Estimates, from a fitted model

For each compound: ML-estimated band gap [eV]; ML-estimated highest zone-center phonon frequency [cm⁻¹]; ML-estimated Debye temperature [K]; ML-estimated thermal conductivity λ [W m⁻¹ K⁻¹]
SrTaO2Cl: 1.3 658 306 2.91
Cs2MgSn3O8: 3.9 765 326 2.30
I16H8F2N2O2: 1.4 1792 118 0.71
Ru0.99V0.01S1.92: 1.3 455 542 18.3
Sb(BiO3)2: 2.7 762 318 2.87
AgAs(PS3)2: 2.1 578 217 1.17
Cr0.95Y0.05I3: 1.0 240 144 0.92
Cu1.76Ni0.24O: 2.4 615 204 3.63